A fitted model's guesses for possibly hypothetical materials (not simulated directly):

## (010) PdPt$_3$Pb$_4$ surface [#11]
ML-r²SCAN results
surface energy γ: 0.7 J/m2

## MnCo$_5$Ge$_3$ [#193]
ML-r²SCAN results
estimated VBM–CBM gap: 0.0 eV

## Sb$_{34}$Se$_{32}$Si$_{34}$ glass
ML-r²SCAN+rVV10 results
remark: a learned potential made the glass
Young's modulus E: 33 GPa

## Li3LaPd8Sn4 [Pm-3m], (110) surface
ML-RPBE results
ΔE_CO* (RPBE): -0.8 eV

## LaThN$_2$ [#166]
ML-r²SCAN results
modulus of rigidity (G): 82 GPa

## GaAs$_{0.5}$Sb$_{0.5}$/indium arsenide heterojunction, strained to GaAs (001)
ML-HSE06 with spin–orbit coupling results
remark: this method failed a lab check
valence-band edge of the first layer above that of the second layer: 0.3 eV

## Hf$_4$Sc$_7$Mo$_3$N$_{16}$ [#156]
ML-r²SCAN results
formation energy: -1.7 eV atom⁻¹

## As$_{12}$Ge$_{43}$Se$_{10}$Te$_{35}$ glass
ML-r²SCAN+rVV10 results
remark: a learned potential made the glass
gravimetric density: 5.2 g/cc

## Si$_{0.4375}$Ge$_{0.5}$Sn$_{0.0625}$/silicon heterojunction, strained to Si (001)
ML-HSE06 with spin–orbit coupling results
remark: this method failed a lab check
conduction-band edge of the second layer above that of the first layer: -0.2 eV

## yttrium niobate (010) (C2/c)/Ba$_3$As$_{14}$ (010) (P2$_1$/c) interface
ML-r²SCAN+rVV10 with HSE06 band edges results
valence-band edge of the film above that of the substrate: -3.1 eV

## Pt3Ni5 [Cmcm], (001) surface
ML-RPBE results
RPBE ΔE$_{ads}$(*H): -0.4 eV

## Fr$_2$LiRh$_3$F$_{12}$ [#166]
ML-r²SCAN results
hole eff. mass: 9 m_e